Calculated results with some random noise added

Calculations on gold replacing a silicon atom in diamond cubic Si (Fd-3m) with approximate HSE06 yield a ε(0/-1) referenced to the valence band edge of 0.42 eV.
Calculations on Ca in place of one Ga atom paired with substitutional Mn on the Ga sublattice in wurtzite GaN (P63mc) with approximate HSE06 yield a binding energy (Fermi level at the valence band's top) of 1.05 eV.
With approximate HSE06, we obtain for a strontium atom occupying a hafnium site next to the oxygen vacancy in monoclinic HfO2 a distance of the 0/-1 level below the conduction band of 0.74 eV.
Calculations on fluorine in place of one oxygen atom paired with substitutional nitrogen on the oxygen sublattice in rhombohedral LaAlO3 with approximate HSE06 (remark: the host may rearrange around F_O–N_O(+2)) yield a depth of the +2/+1 level below the CBM of 4.66 eV.
Calculations on substitutional C on the Al site next to the Ga_Al substitutional defect in α-Al2O3 with approximate HSE06 (remark: C_Al–Ga_Al(-1) has rearranged away from the named sites) yield a transition level above valence band (+1/-1) of 4.42 eV.
Calculations on the Li_Al-S_N pair in wurtzite AlN with approximate HSE06 yield a binding energy (positive if they attract) (Fermi level at the conduction band's bottom) of 2.12 eV.
With approximate HSE06, we obtain for the B_Si-Cl_C complex in 4H-SiC (P63mc) a distance of the +2/+1 level below the conduction band of 1.31 eV.
Calculations on an Al atom occupying a Hf site paired with C replacing an O atom in Hf0.5Zr0.5O2 in hafnia's polar orthorhombic form, with Hf and Zr in alternate (001) planes with approximate HSE06 yield an energy of the +3/0 transition above the valence band top of 3.96 eV.